Surrogate-model predictions

D03 LaMg$_{3}$(111) on an α-B$_{6}$O(10-11) substrate was studied in surrogate r2SCAN+rVV10 (remark: this method failed a lab check: work of separation), where its work of separation equals 3.7 J/m².

Pbam Ru5Si3(100) on Cmce FeSi2(010) was studied in surrogate r2SCAN+rVV10 (remark: this method failed a lab check: work of separation), where its work of separation equals 4.18 J/m².

bcc W(110) on a rhombohedral PtTe(0001) substrate was studied in surrogate r2SCAN+rVV10, where its work of separation equals 2.13 J/m².

Within surrogate r2SCAN+rVV10, hexagonal Hf(0001) on a hexagonal MoN(11-20) substrate is found to have a work of separation of 4.79 J/m².